Crystal, Space group, Case, Method, Remark, Result
Ta₂Ni/H-terminated diamond(111), -, -, ML-r²SCAN with HSE06 band edges, this method failed a lab check, barrier height ΦBn 4.46 eV
C₁₇H₁₆N₂S₃, P1̄, -, ML-r²SCAN+rVV10, -, conduction-band effective mass 5.4 mₑ
AsOSrZn, P3̄m1, Zn-on-Sr antisite defect, ML-HSE06, further charges may be stable, (+1/0) defect level above the top of the valence band 0.01 eV
HgLi₂S₃Sb, P1, -, ML-r²SCAN, -, ion-clamped dielectric constant (r²SCAN) 6.31
GaAs₀.₁₂₅Sb₀.₈₇₅–InP heterointerface (substrate: AlSb(001)), -, -, ML-HSE06 + spin-orbit coupling, this method failed a lab check, conduction-band offset (InP minus GaAs₀.₁₂₅Sb₀.₈₇₅) -0.21 eV
NaNdO₃ (sodium neodymium oxide), I4/mcm, -, ML-r²SCAN, -, ΔHf -2.23 eV atom⁻¹
amorphous SiMgAlOx (Si:Mg:Al = 36:35:29), -, -, ML-r²SCAN+rVV10, a learned potential made the glass, Young's modulus 105 GPa
HgInUCl₆ (mercury indium uranium chloride), P3̄1c, -, ML-HSE06, -, predicted electronic band gap 1.58 eV
"amorphous aluminum titanium hafnium oxide (Ti/(Al+Ti+Hf) = 0.1, Hf/(Al+Ti+Hf) = 0.05)", -, -, ML-r²SCAN with HSE06's shift, a learned potential made the glass; this method failed a lab check, predicted optical band gap (Tauc) 4.36 eV
Ba-Cu-Mn compound BaCu₇Mn₅, Imm2, -, ML-r²SCAN, -, predicted electronic band gap 0.00 eV
amorphous Mg42Si38Ag20 oxide, -, -, ML-r²SCAN with HSE06's shift, a learned potential made the glass; this method failed a lab check, predicted optical band gap (Tauc) 4.26 eV
K₃Hf₂Cr₉S₁₀ (potassium hafnium chromium sulfide), Fmmm, -, ML-r²SCAN, -, ΔHf -1.04 eV atom⁻¹